# Estimates from a network trained on simulations for real and hypothetical materials (not simulated directly)

Calculations on a (0001) slab of Ni3O2(O2)3 [#148] with ML-RPBE yield a hydrogen adsorption energy calculated with the RPBE functional of -1.17 eV. Calculations on FeCoGe3 [I4mm] with ML-DFT-r2SCAN yield a shear modulus of 72 GPa. With ML-DFT-r2SCAN, we obtain for amorphous Fe83B13Nb4 (remark: a learned potential made the glass) a formation energy E_f of 0.08 eV atom⁻¹. With ML-DFT-r2SCAN, we obtain for Rb12MgCd7Sn4F36 [#164] (at 300 K) a lattice thermal conductivity κ_pure of isotopically pure material of 0.74 W/mK.